Compound; Symmetry; Method; Compression modulus [GPa]
O8 Te8 Ti1 Zn15; C222, no. 21; ML-r²SCAN; 72
Mn2CoGe3; Cmmm; ML-r²SCAN; 107